Estimates, from a fitted model

The ML-estimated second-order elastic constant C13 of Mg(HSe)₂ at room temperature is 17.3 gigapascals.
The ML-estimated second-order elastic constant C13 of NiHgCl₄ at room temperature is 18.8 gigapascals.